Machine-learning estimates for materials that may not exist (not simulated directly).

Crystal; Symmetry; System; Method; Remark; Result
CoScNb2Si2; P-62m; -; ML-DFT-r2SCAN; -; maximum magnetic moment on an individual atom 0.78 Bohr magnetons
NdBrF2; P21/m; -; ML-DFT-HSE06; 4f levels left out; predicted Eg^SOC 5.60 eV
Ti2CuN; Cmcm; -; ML-DFT-r2SCAN; -; average sound speed v_avg 4.39 km s⁻¹
BeRb2GeTe2Se2; C2/c; -; ML-r2SCAN+rVV10; -; crystal binding energy relative to isolated atoms 3.33 eV/atom
Ca2TaNiO6; P-3m1; -; ML-DFT-r2SCAN; -; F_vib(50 K) 61.3 meV/atom
Ca4ScTa3N8; R-3m; -; ML-DFT-r2SCAN; -; formation energy per atom including spin-orbit coupling -1.56 eV/atom
Ga5As3Te3; Pmm2; Te on Ga's site, in the growth that favours it most; ML-r2SCAN with HSE06 band edges; further charges may be stable; ΔEf(q = -1) with the Fermi energy at the VBM 2.37 eV
SnAu2Sr3; Cmmm; -; ML-DFT-r2SCAN; -; R_min at the reflectivity dip 36.8 %
Ir7La3C2; R-3m; -; ML-DFT-r2SCAN; -; N(EF) including spin-orbit coupling 0.538 per eV per atom
Sc2YAs3O9; Amm2; -; ML-DFT-r2SCAN; -; average volume per atom 14.0 A^3/atom
Ir3MnV4; Pmmm; -; ML-DFT-r2SCAN; -; logarithmic volume derivative of the magnetic moment 3.43
SnAs4O12; Pbcn; -; ML-DFT-r2SCAN; -; r2SCAN band gap without spin-orbit coupling 2.20 eV
Cd2MnCl6; Pnnm; -; ML-r2SCAN+U+rVV10; -; mass density 3.75 g/cc
BiGdSr; I4/mmm; -; ML-DFT-PBEsol; -; absolute DOS spin polarization at EF 42.3 %
PtCoFe4O9; I41/amd; -; ML-r2SCAN+U; -; specific heat cv at 298 K 0.454 J/(g K)
La3Cu3Ga8; Immm; -; ML-DFT-r2SCAN; -; D(EF) 0.278 per eV per atom
DySe3O11H; P21/c; -; ML-r2SCAN shifted to the HSE06 gap; -; index of refraction at 589 nm 1.76
ZnWZr2; R3; -; ML-DFT-r2SCAN; -; daylight transmission at 10 nm thickness 20.3 %
Ta6AlC3S6; C2/m; -; ML-DFT-r2SCAN; -; interband imaginary permittivity ε″ at 2 eV 6.25
ZrGdSi; I4/mmm; -; ML-DFT-r2SCAN; -; bare conduction-electron plasma energy Ep 3.10 eV
SnNiSbP; I212121; -; ML-r2SCAN+rVV10 and r2SCAN; -; polaronic binding energy of a hole 3.3 meV
PtPb4 on β-Ga2O3(100); -; -; ML-r2SCAN with HSE06 band edges; this method failed a lab check; p-type Schottky barrier 3.74 eV
In2Pd3S2; R-3m; -; ML-DFT-r2SCAN; -; Debye temperature from the mean lattice vibrational frequency 282 K
MgHgTe2; P-4m2; Mg on Hg's site, in the growth that favours it most; ML-r2SCAN+rVV10 with HSE06 band edges; further charges may be stable; ΔEf(q = 0) with the Fermi energy at the VBM -0.04 eV